Formula & Symmetry & Functional & Remark & Result \\
\hline
tetragonal CuAl2 (110) with a hexagonal Li3P (0001) overlayer & - & ML-r2SCAN+rVV10 & this method failed a lab check & W_sep 1.20 J/m^2 \\
Zn5In2Te8 (100) surface & I-4m2 & ML-r2SCAN+rVV10 & - & valence band maximum below the vacuum level 5.39 eV \\
NbGe2/ZnSe (110) interface & - & ML-r2SCAN with HSE06 band edges & this method failed a lab check & n-type barrier height 1.06 eV \\
Ga2InN3 & Imm2 & ML-r2SCANh & - & ε∞ 5.92 \\